Estimates for ideal, clean interfaces

{"compound": "TiB₂(101̄2) on top of Li(100)", "method": "surrogate r²SCAN+rVV10", "ideal work of separation [J m-2]": 2.6}
{"compound": "MoSi₂(101) on top of Ni₃P(110)", "method": "surrogate r²SCAN+rVV10", "ideal work of separation [J m-2]": 3.3}
{"compound": "rhombohedral Al₂O₃(011̄2) on top of PbI₂(0001)", "method": "surrogate r²SCAN+rVV10", "ideal work of separation [J m-2]": 0.3}
{"compound": "Pm-3m ScPt3(100) on Pm-3m Sr3SnO(100)", "method": "surrogate r²SCAN+rVV10", "ideal work of separation [J m-2]": 2.5}
{"compound": "I41/amd Mo2N(001) on P42/mnm MnO2(100)", "method": "surrogate r²SCAN+rVV10", "remark": "this method failed a lab check: work of separation", "ideal work of separation [J m-2]": 2.8}
{"compound": "TaN(112̄0) [P6̄2m] on top of TmIn₃(100)", "method": "surrogate r²SCAN+rVV10", "ideal work of separation [J m-2]": 2.2}
{"compound": "HoRh(110) on top of K₂Te(110)", "method": "surrogate r²SCAN+rVV10", "remark": "this method failed a lab check: work of separation", "ideal work of separation [J m-2]": 0.8}
{"compound": "Fe₃Al(110) on top of TbZn(110)", "method": "surrogate r²SCAN+rVV10", "ideal work of separation [J m-2]": 3}
{"compound": "TaNi₂(001) on top of Mo₂B(001)", "method": "surrogate r²SCAN+rVV10", "ideal work of separation [J m-2]": 4.9}
{"compound": "Fm-3m RbCl(100) on P42/mnm RuIn3(001)", "method": "surrogate r²SCAN+rVV10", "ideal work of separation [J m-2]": 0.3}
{"compound": "P63mc InN(0001)A on Fm-3m ZrO2(111)", "method": "surrogate r²SCAN+rVV10", "ideal work of separation [J m-2]": 1.8}
{"compound": "Pnma PtSi(101) on P63/mmc WB2(0001)", "method": "surrogate r²SCAN+rVV10", "ideal work of separation [J m-2]": 4.3}
{"compound": "Mo(110) on top of ScAuSn(110)", "method": "surrogate r²SCAN+rVV10", "remark": "this method failed a lab check: work of separation", "ideal work of separation [J m-2]": 3.8}
{"compound": "K(110) on SnO2(100) (rutile structure)", "method": "surrogate r²SCAN+rVV10", "remark": "this method failed a lab check: a work of adhesion's change between two substrates", "ideal work of separation [J m-2]": 1.4}
{"compound": "Cr(100) on top of Fe(110)", "method": "surrogate r²SCAN+rVV10", "ideal work of separation [J m-2]": 4}
{"compound": "La₂O₂S(0001) on top of K₂SnCl₆(110)", "method": "surrogate r²SCAN+rVV10", "ideal work of separation [J m-2]": 0.2}